Estimates, from a fitted model

ML-estimated formation enthalpy [eV per atom]:
Hf₀.₁Zr₀.₉Br₃.₁ (hafnium zirconium bromide) | -1.6
AsNO | -0.47
RbI₀.₉₈Al₀.₀₂Cl₂ | -1.3
I₄MnS₈Sb₆ | -0.38
Cl₂Zn₃ | -0.8
ordered Sn₀.₇₅Si₀.₂₅O₂ | -2.2
AgBiO₂ (silver bismuth oxide) (C2/c) | -0.8
RhBr3 | -0.59
I₂O₇ | -0.14
Ca₁₇Ga₄ intermetallic | -0.24
BrCl (Cmc21) | -0.11
Ce₂O (cerium oxide) | -2.1
Cs₃ErI₆ (cesium erbium iodide) | -1.7
Pb₀.₉₅Pd₀.₀₅O₁.₉₆₈ (lead palladium oxide) | -0.9
HfIr intermetallic | -1.0
Cs₄Ta₂TiCl₁₄ (cesium tantalum titanium chloride) | -2.0
CdS₃Se | -0.31
RbAlH₄ (rubidium aluminum hydride) (P2₁/c) | -0.29
SrZn₄ intermetallic (I4/mmm) | -0.21
Ti₇Cl₁₀ (titanium chloride) | -1.6
ClGeN | -0.55
BrO₃Tl | -0.34
Ti₂Nb₂O₉ (titanium niobium oxide) | -3.0
Cs₂I₄Zn | -1.4
Na3GdK18Se12 | -1.4
Na₃MoN₃ (sodium molybdenum nitride) | -0.47
Al₂F₂MgO₈Sr₅ | -3.4
CsAuI4 | -0.66
Nb5Se8 (C2/m) | -1.0
HfPt₁₃ intermetallic (Fm-3c) | -0.25
ErF₇Si | -3.9
Co₄.₅₂Mo₈.₄₈ intermetallic (R-3m) | 0.00